Machine-learning estimates, not calculations

When the Ca-Cd pair (Ca_Ga–Cd_Zn) in Ga1 In1 O4 Zn1 [P2/m, monoclinic] (ordered alloy) is calculated with ML-HSE06, the binding energy (positive if they attract) (Ca_Ga(0) + Cd_Zn(0) → Ca_Ga–Cd_Zn(0)) is 0.13 eV.
When the Be-Lu pair (Be_Ga–Lu_Ga) in β-Ga₂O₃ [C2/m, monoclinic] is calculated with surrogate HSE06, the binding energy (positive if they attract) (between neutral defects) is 0.24 eV.
We ran surrogate HSE06 on the P-S pair (P_Ge–S_Ge) in Ge-I and found that its binding energy (positive if they attract) (Fermi level at the conduction band's bottom) is 0.94 eV.
We ran estimated HSE06 on the Y-Ni pair (Y_Al–Niᵢ) in corundum (Al₂O₃) and found that its binding energy (positive if they attract) (Y_Al(0) + Ni_i(+3) → Y_Al–Ni_i(+3)) is 0.31 eV.
We ran surrogate HSE06 on the Hf-K pair (Hf_Zr–Kᵢ) in baddeleyite (ZrO₂) and found that its binding energy (positive if they attract) (between neutral defects) is 0.05 eV.
When the Ga-Sn pair (Ga_Mg–Sn_Mg) in periclase (MgO) is calculated with ML-estimated HSE06, the binding energy (positive if they attract) (Ga_Mg(+1) + Sn_Mg(0) → Ga_Mg–Sn_Mg(+1)) is 0.21 eV.
We ran ML-estimated HSE06 on the C-Ga pair (C_Si–Ga_Si) in β-Si₃N₄ and found that its binding energy (positive if they attract) (C_Si(+1) + Ga_Si(0) → C_Si–Ga_Si(+1)) is 0.61 eV.
We ran ML-HSE06 on Zn on Ga's site next to interstitial Mn in wurtzite GaN [P63mc] and found that its binding energy (positive if they attract) (between neutral defects) is 2.99 eV.
We ran ML-predicted HSE06 on the Al-Mg pair (Al_Ge–Mg_Ge) in alpha-quartz GeO₂ [P3₁21, trigonal] and found that its binding energy (positive if they attract) (between neutral defects) is 1.34 eV.
When the Te-N pair (Te_O–Nᵢ) in m-HfO₂ is calculated with ML-predicted HSE06, the binding energy (positive if they attract) (Te_O(0) + N_i(+1) → Te_O–N_i(+1)) is 1.13 eV.
We ran estimated HSE06 on the Sn-Cr pair (Sn_Si–Crᵢ) in zinc-blende SiGe (ordered alloy) and found that its binding energy (positive if they attract) (Fermi level at the conduction band's bottom) is 0.11 eV.
When the La-vacancy pair (La_B–Vac_As) in cubic BAs [F4̄3m, cubic] is calculated with ML-estimated HSE06, the binding energy (positive if they attract) (La_B(0) + v_As(0) → La_B–v_As(0)) is 2.52 eV.
When the Hf-C pair (Hf_Si–Cᵢ) in α-quartz SiO₂ [P3₂21, trigonal] is calculated with ML-HSE06, the binding energy (positive if they attract) (Hf_Si(0) + C_i(-1) → Hf_Si–C_i(-1)) is 1.09 eV.
When the Fe-Ta pair (Fe_Ti–Ta_Ti) in rutile (TiO₂) is calculated with ML-estimated HSE06, the binding energy (positive if they attract) (Fe_Ti(0) + Ta_Ti(+1) → Fe_Ti–Ta_Ti(+1)) is 0.1 eV.
We ran ML-estimated HSE06 on Si on Zn's site next to interstitial Be in zinc-blende ZnSe [F-43m] and found that its binding energy (positive if they attract) (Si_Zn(0) + Be_i(+2) → Si_Zn–Be_i(+2)) is 0.89 eV.
When the O-Cu pair (O_As–Cuᵢ) in zinc-blende GaAs is calculated with estimated HSE06, the binding energy (positive if they attract) (between neutral defects) is 1.51 eV.